## InPdCoSc in #216
ML-DFT-r2SCAN results
hydrostatic bulk modulus: 123 GPa

## Pd3MgZr2As4 in #115
ML-r2SCAN+rVV10 results
ν: 0.407

## V3AgBa4O12 in #229
ML-DFT-r2SCAN results
ZPE: 55.6 meV atom⁻¹

## LiTaSi2I2O12 in F222
ML-DFT-r2SCAN results
electron effective mass m_n* (density of states): 2.9 mₑ

## Rb2AsBr5 in #107
ML-r2SCAN+rVV10 results
energy of the next conduction band above the lowest one: 0.91 eV

## InAu3Pd6 in #166
ML-DFT-r2SCAN results
C11: 240 GPa

## Ca3IrZn2 in Cmmm, (010) surface
ML-DFT-r2SCAN results
directionally averaged tensile surface stress: 0.66 N/m

## Ru4Bi3AgLa5 in #6
ML-DFT-r2SCAN results
E_coh: 4.76 eV/atom

## MgKSb in #129
ML-r2SCAN+rVV10 shifted to the HSE06 gap results
birefringence at 589 nm: 0.151

## YSc2SiTe4 in #164, Va(Te)^{0} defect
ML-DFT-HSE06 results
change in total supercell magnetisation on introducing a vacancy: 0.003 μB

## LaSi33Bi5As12 in Cc, at 300 K
ML-DFT-r2SCAN results
lattice thermal conductivity along the c axis: 3.05 W m⁻¹ K⁻¹

## FeMg3Y in #11
ML-DFT-r2SCAN results
remark: probably metallic, and in good metals electrons carry most of the heat
minimum lattice contribution to the thermal conductivity: 0.694 W m⁻¹ K⁻¹

## V8ZnO16 in #2
ML-DFT-HSE06 results
optical polarizability: 38.6 Å³ per formula unit

## CuKF5 in #15
ML-DFT-r2SCAN results
valence-band separation E_v1 − E_v2 within the VBM spin channel: 0.169 eV

## ZrCu2Si in #123
ML-DFT-r2SCAN results
visible light transmittance of a 10 nm film: 25.8 %

## WK2O2S2 in #15, at 300 K
ML-r2SCAN+rVV10 results
frequency ω at which the normalized cumulative κ_L reaches 50%: 34.2 cm⁻¹

## Au2Y4O7 in #12
ML-r2SCAN+U+rVV10 results
predicted minimum vertical gap between the valence and conduction bands: 2.77 eV

## ordered Y2Mg0.5Zn0.5Te in #10
ML-r2SCAN+rVV10 results
longitudinal elastic wave velocity (v_l): 4.24 km/s

## TlGa7Te12 in P1
ML-r2SCAN+rVV10 results
c-axis electron effective mass: 0.50 mₑ

## C6H11NO in #14
ML-r2SCAN+rVV10 shifted to the HSE06 gap results
direct optical absorption coefficient α at λ = 589 nm: 0.0 per μm

## CuFe6ZrHfTe7 in #74
ML-DFT-r2SCAN results
λ × ρ_0: 64.6 ×10⁻¹⁶ Ω m²

## InAu2BaGe in #119
ML-DFT-r2SCAN results
imaginary part of the interband dielectric function at 1 eV: 30.6

## La2Mn2Si2Ni15 in #83
ML-DFT-r2SCAN results
N(E_F): 0.632 per eV per atom

## NiZr6S2 in #189
ML-DFT-r2SCAN results
C33: 208 GPa

## NaCl-type ThSe(100)/cubic Si(110) interface
ML-r2SCAN+rVV10 results
interfacial dipole energy: -2.51 eV

## Y2BiO4F in #145, at 300 K
ML-DFT-r2SCAN results
frequency ω at which the normalized cumulative κ_L reaches 50%: 36.8 cm⁻¹

## Fe2GaSbO7 in Imma, at 300 K
ML-DFT-r2SCAN results
% of heat-carrying phonon scattering from 4ph processes: 9.7

## YbSbAl5 in #123
ML-DFT-r2SCAN results
electronic DOS g(E_F): 0.375 per eV per atom

## C12H8F2OTe in #2
ML-r2SCAN+rVV10 shifted to the HSE06 gap results
direct optical absorption coefficient α at λ = 589 nm: 0.0 per μm

## SbAuGa2Te4 in #1
ML-r2SCAN+rVV10 results
net magnetization: 0.000 μ_B/atom

## GeSiSe in P21
ML-DFT-r2SCAN results
predicted volume deformation potential of the band gap a_V: 0.18 eV

## InTbSiO5 in #74, at 300 K
ML-r2SCAN+U results
median v_g of heat-carrying phonons: 2.92 km/s